{"compound": "cubic HfO2(111) grown on wurtz-stannite AgCd2GaS4(110), fit 2", "method": "ML-r2SCAN+rVV10", "remark": "this method failed a lab check", "work of separation per unit area [J/m^2]": 0.56}
{"compound": "a-Zn–Si–Ga–O (27.2 at.% Zn, 11.6 at.% Si, 4.3 at.% Ga and 56.9 at.% O)", "method": "ML-r2SCAN+rVV10", "remark": "a learned potential made the glass", "volumetric mass density [g cm⁻³]": 4.44}
{"compound": "fcc Ag(100)/trigonal HfS2(0001) interface", "method": "ML-r2SCAN+rVV10 with HSE06 band edges", "remark": "this method failed a lab check", "n-type Schottky barrier [eV]": 0.23}
{"compound": "amorphous Ga41Ge11Se48", "method": "ML-r2SCAN+rVV10", "remark": "a learned potential made the glass", "E-modulus [GPa]": 48.2}
{"compound": "Al3O3(TaO4)", "space_group": "P1", "method": "ML-DFT-r2SCAN", "high-frequency relative permittivity": 3.46}
{"compound": "monoclinic lithium orthoantimonate(010) slab", "space_group": "#13", "system": "from the bulk band edges", "method": "ML-DFT-HSE06", "valence band maximum below the vacuum level [eV]": 7.69}
{"compound": "monoclinic Rb3KNp2Se6", "space_group": "#12", "method": "ML-DFT-HSE06", "predicted band-gap energy [eV]": 2.14}
{"compound": "AlN(000-1) with a V3Sb overlayer", "method": "ML-DFT-r2SCAN", "interface energy E_int [J/m^2]": 2.33}
{"compound": "amorphous Ge28S68Sn4", "method": "ML-r2SCAN+rVV10", "remark": "a learned potential made the glass", "ΔE_f [eV atom⁻¹]": -0.24}
{"compound": "a-InSiSbTe (atomic ratio In:Si:Sb:Te = 6:24:5:65)", "method": "ML-r2SCAN+rVV10", "remark": "a learned potential made the glass", "E-modulus [GPa]": 18.1}
{"compound": "Ba3Fe2O8", "space_group": "C2", "system": "neutral O vacancy, O-rich", "method": "ML-r2SCAN+U", "ΔE_f [eV]": 0.30}
{"compound": "Cu(001) on ZnAl2O4(001) (spinel structure)", "method": "ML-r2SCAN+rVV10", "remark": "this method failed a lab check", "interface separation energy [J/m^2]": 0.96}
{"compound": "interface between Mo3Co and ZrO2", "method": "ML-DFT-r2SCAN", "remark": "a learned potential made the glass; this method failed a lab check", "gate electrode EWF [eV]": 4.07}
{"compound": "PbS2", "space_group": "Pbcn", "system": "(010) surface", "method": "ML-r2SCAN+rVV10", "valence band maximum below the vacuum level [eV]": 4.83}
{"compound": "C10H12N2O2Se", "space_group": "P-1", "method": "ML-r2SCAN+rVV10", "CBM effective mass [m_0]": 5.1}
{"compound": "TiN(001) on N-terminated MoN(11−20)", "method": "ML-r2SCAN+rVV10", "remark": "this method failed a lab check", "interface separation energy [J/m^2]": 1.53}
{"compound": "K2Al3In2Ag4Pt2", "space_group": "R-3m", "method": "ML-r2SCAN+rVV10", "predicted band-gap energy [eV]": 0.00}
{"compound": "rhombohedral GeSb2Te4(0001)/tetragonal Ga2AsP(100) [zincblende (110)] interface", "method": "ML-r2SCAN+rVV10 with HSE06 band edges", "valence band offset E_v(GeSb2Te4) − E_v(Ga2AsP) [eV]": 0.25}
{"compound": "orthorhombic Ba2MgAsP", "space_group": "#36", "method": "ML-r2SCAN+rVV10", "heat of formation [eV atom⁻¹]": -1.25}
{"compound": "ScSnSiAg", "space_group": "F-43m", "method": "ML-DFT-r2SCAN", "elastic shear modulus [GPa]": 19.3}
{"compound": "CdGa2TeSe3", "space_group": "P1", "method": "ML-r2SCAN+rVV10", "remark": "without LO-TO splitting", "ω_max(Γ) [cm-1]": 247}
{"compound": "a-GeSiTe (atomic ratio Ge:Si:Te = 33:13:54)", "method": "ML-r2SCAN+rVV10", "remark": "a learned potential made the glass", "E-modulus [GPa]": 25.5}
{"compound": "interface of KNbO3 with PbTiO3 on BaSnO3(001)", "method": "an ML model of a dielectric-dependent hybrid + SOC", "remark": "this method failed a lab check", "conduction band offset E_c(PbTiO3) − E_c(KNbO3) [eV]": 0.35}
{"compound": "RuSb", "space_group": "Pm-3m", "system": "(110) surface", "method": "ML-DFT-r2SCAN", "workfunction [eV]": 4.57}
{"compound": "monolayer α-In2Se3 (tetrahedral In down) on Os(0001)", "method": "ML-r2SCAN+rVV10", "W_ad (unrelaxed) [J/m^2]": 2.60}
{"compound": "ZrC(100) contact to GaS monolayer", "method": "ML-r2SCAN+rVV10", "W_ad (unrelaxed) [J/m^2]": 0.50}
{"compound": "tetragonal Pd5AuAl", "space_group": "#123", "method": "ML-DFT-r2SCAN", "elastic shear modulus [GPa]": 46.4}
{"compound": "stack with a mixed oxide of germanium (75%) and cerium (25%) between amorphous SiO2 and amorphous HfO2", "method": "ML-DFT-r2SCAN", "remark": "a learned potential made the glass; this method failed a lab check; the HfO2 is largely crystalline", "threshold voltage shift [V]": -0.296}
{"compound": "a-GeSiSb (atomic ratio Ge:Si:Sb = 22:58:20)", "method": "ML-r2SCAN+rVV10", "remark": "a learned potential made the glass", "E-modulus [GPa]": 78}
{"compound": "a-FeSiP (atomic ratio Fe:Si:P = 56:31:13)", "method": "ML-DFT-r2SCAN", "remark": "a learned potential made the glass; the modulus is about 15% above a fully relaxed glass's", "E-modulus [GPa]": 172}
{"compound": "interface of BiScxIn1−xO3 (x = 0.5) with SrZrO3 on BiSc0.5In0.5O3(001)", "method": "an ML model of a dielectric-dependent hybrid + SOC", "remark": "this method failed a lab check", "conduction band offset E_c(SrZrO3) − E_c(BiSc0.5In0.5O3) [eV]": 1.12}
{"compound": "tetragonal Mn2Au(001)/GdGaTe3(110) [Pnma] interface", "method": "ML-r2SCAN+rVV10 with HSE06 band edges", "remark": "this method failed a lab check; 4f levels left out", "n-type Schottky barrier [eV]": 0.38}